Estimated by a model fitted to DFT

{"compound": "Cmcm Gd₃NbO₇(010)/Pnma Ba₃GeO(010) junction", "method": "ML-r2SCAN+rVV10", "work of separation [J/m²]": 1.3}
{"compound": "P2₁/m Ta₂Se₃(10-1)/Pm-3n niobium-germanium(100) junction", "method": "ML-r2SCAN+rVV10", "work of separation [J/m²]": 1.9}
{"compound": "Ibam Ba₂ZnSb₂(010)/Fd-3m carbon(110) junction", "method": "ML-r2SCAN+rVV10", "work of separation [J/m²]": 1.4}
{"compound": "P6/mmm Li3N(11-20) on Pmn21 Cu2MgSiS4(010)", "method": "ML-r2SCAN+rVV10", "work of separation [J/m²]": 1.6}
{"compound": "R-3m Pt₃Te₄(0001)/R-3m RbHoSe₂(11-20) junction", "method": "ML-r2SCAN+rVV10", "remark": "this method failed a lab check: work of separation", "work of separation [J/m²]": 0.5}
{"compound": "P4₂/mnm molybdenum dioxide (100)/I4₁/amd titanium dioxide (101) junction", "method": "ML-r2SCAN+rVV10", "remark": "this method failed a lab check: work of separation", "work of separation [J/m²]": 1.3}
{"compound": "P4/mmm titanium aluminide (001)/R-3 zinc hexafluorostannate (01-12) junction", "method": "ML-r2SCAN+rVV10", "remark": "this method failed a lab check: work of separation", "work of separation [J/m²]": 3.5}
{"compound": "Im-3m iron(100)/P6₃/mmc manganese antimonide (10-10) junction", "method": "ML-r2SCAN+rVV10", "work of separation [J/m²]": 2.7}
{"compound": "P6₃/mmc hafnium(10-11)/P-4m2 AlInP₂(112) [zincblende (110)] junction", "method": "ML-r2SCAN+rVV10", "remark": "this method failed a lab check: work of separation", "work of separation [J/m²]": 2.6}
{"compound": "P6/mmm TaB2(10-11) on P63/mmc Cr2AlC(0001)", "method": "ML-r2SCAN+rVV10", "work of separation [J/m²]": 4.6}
{"compound": "I4/mmm titanium trialuminide (101)/P6₃/mmc gallium(II) sulfide (0001) junction", "method": "ML-r2SCAN+rVV10", "remark": "this method failed a lab check: work of separation", "work of separation [J/m²]": 0.6}
{"compound": "Pnma Sr₃SiO(100)/Fm-3m cesium zirconium chloride (110) junction", "method": "ML-r2SCAN+rVV10", "work of separation [J/m²]": 0.4}
{"compound": "P4/mmm iron platinum (001)/Pm-3m HoTl(111) junction", "method": "ML-r2SCAN+rVV10", "work of separation [J/m²]": 3.6}
{"compound": "Pnma dinickel silicide (001)/I4/mcm dihafnium silicide (211) junction", "method": "ML-r2SCAN+rVV10", "work of separation [J/m²]": 4}
{"compound": "Pm-3m LaCd(100)/C2/m aluminum niobate (001) junction", "method": "ML-r2SCAN+rVV10", "remark": "this method failed a lab check: work of separation", "work of separation [J/m²]": 1.2}
{"compound": "Fd-3m carbon(100)/P6₃mc zinc oxide (10-10) junction", "method": "ML-r2SCAN+rVV10", "work of separation [J/m²]": 2.7}
{"compound": "P6₃/mmc dysprosium(10-10)/P6₃/mmc Ta₂AlC(0001) junction", "method": "ML-r2SCAN+rVV10", "work of separation [J/m²]": 3.3}
{"compound": "Pnma platinum monogermanide (101)/Pnma antimony trisulfide (101) junction", "method": "ML-r2SCAN+rVV10", "remark": "this method failed a lab check: work of separation", "work of separation [J/m²]": 1}
{"compound": "P6/mmm ThNi2(10-11) on Fm-3m HfB12(100)", "method": "ML-r2SCAN+rVV10", "work of separation [J/m²]": 4}
{"compound": "I4/mmm TiGa₃(001)/Fm-3m copper(110) junction", "method": "ML-r2SCAN+rVV10", "work of separation [J/m²]": 3}
{"compound": "P6₃/mmc cobalt(0001)/P2/c lutetium tantalate (010) junction", "method": "ML-r2SCAN+rVV10", "remark": "this method failed a lab check: work of separation", "work of separation [J/m²]": 0.8}
{"compound": "P4₂/mnm molybdenum dioxide (100)/I4₁md niobium arsenide (001) junction", "method": "ML-r2SCAN+rVV10", "work of separation [J/m²]": 3.1}
{"compound": "Fm-3m titanium carbide (100)/Cmcm zirconium monosilicide (111) junction", "method": "ML-r2SCAN+rVV10", "work of separation [J/m²]": 2}
{"compound": "film of lithium(110) on titanium disilicide (001) (C54 structure)", "method": "ML-r2SCAN+rVV10", "remark": "this method has passed no lab check, and failed one on pairs that react", "work of separation [J/m²]": 1.7}
{"compound": "Im-3m tantalum(110)/P4/mmm platinum manganese (001) junction", "method": "ML-r2SCAN+rVV10", "work of separation [J/m²]": 4.7}
{"compound": "Pnma SRO(010)/Pm-3m VIr₃(100) junction", "method": "ML-r2SCAN+rVV10", "work of separation [J/m²]": 4.8}
{"compound": "P4₃2₁2 yttrium pyrogermanate (001)/Fm-3m lutetium nitride (100) junction", "method": "ML-r2SCAN+rVV10", "work of separation [J/m²]": 1.4}
{"compound": "film of cadmium(0001) on TaN-terminated tantalum nitride (11−21) (ε-TaN structure)", "method": "ML-r2SCAN+rVV10", "remark": "this method has passed no lab check, and failed one on pairs that react", "work of separation [J/m²]": 1.7}
{"compound": "Fm-3m Co₂FeAl(110)/F-43m TmNiSb(110) junction", "method": "ML-r2SCAN+rVV10", "remark": "this method failed a lab check: work of separation", "work of separation [J/m²]": 2.8}
{"compound": "film of lithium(110) on gallium oxide (0001) (corundum structure)", "method": "ML-r2SCAN+rVV10", "remark": "this method failed a lab check: a work of adhesion's change between two substrates", "work of separation [J/m²]": 2.6}
{"compound": "Fm-3m PtIn₂(111)/F-43m aluminum arsenide (111)A junction", "method": "ML-r2SCAN+rVV10", "remark": "this method failed a lab check: work of separation", "work of separation [J/m²]": 1.3}
{"compound": "Pnma La₂TiO₅(001)/P2₁/m PbTi₃O₇(100) junction", "method": "ML-r2SCAN+rVV10", "work of separation [J/m²]": 2.1}